# Approximate values from a learned model for materials that may not exist (not simulated directly)

With ML-r²SCAN, we obtain for Zr3RhPdAuIn3 [P-6] an ε2^inter(0.5 eV) of 18.1.
Calculations on TaPtMn2 [P4/mmm] with ML-r²SCAN yield an ε2^inter(0.5 eV) of 28.7.
Calculations on Mg5Si4Pd15Au4 [P-6] with ML-r²SCAN yield an ε2^inter(0.5 eV) of 96.
With ML-r²SCAN, we obtain for SnSe [P6_3/mmc] an ε2^inter(0.5 eV) of 2.55.
With ML-r²SCAN, we obtain for ZrAuCu [P-6m2] an ε2^inter(0.5 eV) of 45.0.
With ML-r²SCAN, we obtain for MgSc2Cu10O13 [Amm2] an ε2^inter(0.5 eV) of 7.0.
Calculations on Er3Ga2Cu4Ni14Ge4B4 [Cmcm] with ML-r²SCAN yield an ε2^inter(0.5 eV) of 76.
Calculations on Ba2Ca2MgCu3Rh [R3m] with ML-r2SCAN+rVV10 yield an ε2^inter(0.5 eV) of 63.
With ML-r²SCAN, we obtain for Ta3V4 [I4/mmm] an ε2^inter(0.5 eV) of 85.
With ML-r²SCAN, we obtain for CaGaGe [C2/m] an ε2^inter(0.5 eV) of 15.0.
Calculations on CaYPt4Ge4 [P4mm] with ML-r²SCAN yield an ε2^inter(0.5 eV) of 69.
With ML-r²SCAN, we obtain for PdNiAg [P3m1] an ε2^inter(0.5 eV) of 68.
With ML-r²SCAN, we obtain for CaMgCu [Immm] an ε2^inter(0.5 eV) of 86.
Calculations on Sc4Pd7Mg6 [Im-3m] with ML-r²SCAN yield an ε2^inter(0.5 eV) of 106.
With ML-r²SCAN, we obtain for Cu2Au3Sn [Fmmm] an ε2^inter(0.5 eV) of 94.
With ML-r²SCAN, we obtain for TiIrPt [Cmcm] an ε2^inter(0.5 eV) of 42.3.
With ML-r²SCAN, we obtain for MgMn4Ga8 [I4/mmm] an ε2^inter(0.5 eV) of 84.
With ML-r²SCAN, we obtain for Y3NiAl4 [Pmmn] an ε2^inter(0.5 eV) of 55.
Calculations on Hf2AgZn16 [R3m] with ML-r²SCAN yield an ε2^inter(0.5 eV) of 72.
Calculations on Ba2Cr15Sn6BiAs12 [P-3m1] with ML-r²SCAN yield an ε2^inter(0.5 eV) of 32.1.
With ML-r²SCAN, we obtain for Sr3Ca4Ho5Sn3SeN2 [I4/m] an ε2^inter(0.5 eV) of 19.4.
With ML-r²SCAN, we obtain for Sc4NiSb3 [P2/c] an ε2^inter(0.5 eV) of 33.6.
With ML-r²SCAN, we obtain for La4Ta2Sn3Ge12Pd3 [Amm2] an ε2^inter(0.5 eV) of 62.
With ML-r²SCAN, we obtain for Ba4Mg4In2Si4AgGe [R-3m] an ε2^inter(0.5 eV) of 10.3.
Calculations on RuRh3Ga2 [Imma] with ML-r²SCAN yield an ε2^inter(0.5 eV) of 77.
With ML-r²SCAN, we obtain for SnRu2GaC [Cmcm] an ε2^inter(0.5 eV) of 36.6.
Calculations on HfNi3Si2 [C2/m] with ML-r²SCAN yield an ε2^inter(0.5 eV) of 74.
Calculations on Au3Zn2Al2 [C2/m] with ML-r²SCAN yield an ε2^inter(0.5 eV) of 63.
Calculations on LaPdAuIn2 [P4/nmm] with ML-r²SCAN yield an ε2^inter(0.5 eV) of 76.
Calculations on Ti2VS [Cmcm] with ML-r²SCAN yield an ε2^inter(0.5 eV) of 62.
With ML-r²SCAN, we obtain for ZrMn4Ni15 [P4/mmm] an ε2^inter(0.5 eV) of 54.
Calculations on CrNb6O4 [I4mm] with ML-r²SCAN yield an ε2^inter(0.5 eV) of 64.